Estimated by a model fitted to DFT

We ran estimated r²SCAN+rVV10 on a Nb5Si3(110) [I4/mcm]/Al(100) [Fm-3m] junction and found that its W_sep is 3.55 J/m². When a Nb5Te4(100) [I4/m]/BaAg5(11-21) [P6/mmm] junction is calculated with estimated r²SCAN+rVV10, the W_sep is 0.65 J/m². We ran estimated r²SCAN+rVV10 on a NbGe2(10-10) [P6222]/Nb(100) [Im-3m] junction and found that its W_sep is 4.08 J/m². When a WSe2(0001) [P63/mmc]/GaSb(111)B [F-43m] junction is calculated with estimated r²SCAN+rVV10, the W_sep is 0.29 J/m². We ran estimated r²SCAN+rVV10 on a NiSi2(111) [Fm-3m]/CdBr2(0001) [P63mc] [4H polytype] junction (remark: this method failed a lab check: work of separation) and found that its W_sep is 0.29 J/m². When a HfH2(101) [I4/mmm]/SiTe2(0001) [P-3m1] junction is calculated with estimated r²SCAN+rVV10, the W_sep is 1.56 J/m². We ran estimated r²SCAN+rVV10 on Pm-3n V3Sn(111) on P63/mmc Os(0001) and found that its W_sep is 5.65 J/m². When Cmc21 K2Se3(110) on P-3m1 SnS2(0001) is calculated with estimated r²SCAN+rVV10, the W_sep is 0.29 J/m². We ran estimated r²SCAN+rVV10 on a Pt2B(10-10) [P63/mmc]/Li2Te(111) [Fm-3m] junction (remark: this method failed a lab check: work of separation) and found that its W_sep is 0.87 J/m². We ran estimated r²SCAN+rVV10 on P42/mnm TaO2(100) on Imm2 Cu2GeTe3(121) and found that its W_sep is 0.95 J/m². We ran estimated r²SCAN+rVV10 on Cmcm NiB(010) on Fm-3m Cs2PbCl6(100) (remark: this method failed a lab check: work of separation) and found that its W_sep is 0.24 J/m². We ran estimated r²SCAN+rVV10 on Fm-3m Ni(100) on I-42d ZnSnSb2(110) (remark: this method failed a lab check: work of separation) and found that its W_sep is 2.53 J/m². We ran estimated r²SCAN+rVV10 on Im-3m Nb(110) on Fd-3m HfMo2(111) and found that its W_sep is 5.36 J/m². We ran estimated r²SCAN+rVV10 on Fd-3m Pd13Te3(111) on F-43m GaSb(111)B (remark: this method failed a lab check: work of separation) and found that its W_sep is 2.74 J/m². We ran estimated r²SCAN+rVV10 on a TiSe2(0001) [P-3m1]/V3Sn(111) [Pm-3n] junction and found that its W_sep is 2.03 J/m². When a Na(100) [Im-3m]/WC(11-20) [P-6m2] junction is calculated with estimated r²SCAN+rVV10, the W_sep is 1.48 J/m².